Estimated by a model fitted to DFT

crystal  theory  remark  work of separation [J/m²]
t-HfO2(001) grown on wolframite-type InNbO4(010)  estimated r²SCAN+rVV10  -  2.04
tetragonal ScPO4(110) grown on rutile-type CoF2(101)  estimated r²SCAN+rVV10  -  1.08
face-centered cubic Al(110) grown on tetragonal Cu2HgSiTe4(110)  estimated r²SCAN+rVV10  this method failed a lab check: work of separation  0.97
MgCu2-type YNi2(111) grown on hexagonal LaCu2(0001)  estimated r²SCAN+rVV10  -  2.94